rhombohedral NaCu4P2 (R-3m) by ML-r²SCAN → shear modulus G 29.6 GPa
tetragonal YAlV4CoGe10 (I-4m2) by ML-r²SCAN → shear modulus G 96 GPa
monoclinic PbZrS4 (P21) by ML-r²SCAN → shear modulus G 16.0 GPa
orthorhombic NiV2 (Fddd) by ML-r²SCAN → shear modulus G 79 GPa
orthorhombic Zr3Ga8PdPt7 (Pca21) by ML-r²SCAN → shear modulus G 59 GPa
triclinic C11H15NO (P-1) by ML-r²SCAN → shear modulus G 5.1 GPa
cubic ordered Ba1.5Ca0.5ZnIrO6 (Pn-3m) by ML-r²SCAN → shear modulus G 64 GPa
trigonal O5SiP4 (P321) by ML-r²SCAN → shear modulus G 11.8 GPa